Surrogate-model predictions

Crystal & Space group & System & Theory & Remark & Result \\
\hline
4H-SiC & P63mc & Si on the C sublattice as a nearest neighbour of an interstitial Mn atom & ML-estimated HSE06 & - & pair binding energy (Si_C(0) + Mn_i(0) → Si_C–Mn_i(0)) 0.38 eV \\
monoclinic HfO2 & P21/c & extra, interstitial C atom beside a F_O substitution & ML-predicted HSE06 & shallow levels aren't counted & location of ε(+2/+1) above the valence band edge 2.8 eV \\